Machine-learning estimates, not calculations

RbDyO2 (0001) on a Ba3Nb2O8 (0001) substrate by ML-predicted r2SCAN+rVV10 => ideal work of separation (W_sep) 0.74 J/m2
V3B4 (001) on a WB2 (10-12) substrate by ML-predicted r2SCAN+rVV10 => ideal work of separation (W_sep) 4.88 J/m2
RuAl (110)/GeO2 (100) (rutile type) stack by ML-predicted r2SCAN+rVV10 (remark: this method failed a lab check: a work of adhesion's change between two substrates) => separation work 1.86 J/m2
Pd4S (100) on a PdHg (101) substrate by ML-predicted r2SCAN+rVV10 => ideal work of separation (W_sep) 2.75 J/m2
Mg (0001) on an YAg (100) substrate by ML-predicted r2SCAN+rVV10 => ideal work of separation (W_sep) 1.77 J/m2
Ti3Al (10-10) on an AgInSe2 (110) substrate by ML-predicted r2SCAN+rVV10 (remark: this method failed a lab check: work of separation) => ideal work of separation (W_sep) 2.49 J/m2
MgS (100) on a Si2CN4 (100) substrate by ML-predicted r2SCAN+rVV10 => ideal work of separation (W_sep) 0.69 J/m2
TaB2 (10-11) on a Hf2Si (101) substrate by ML-predicted r2SCAN+rVV10 => ideal work of separation (W_sep) 3.11 J/m2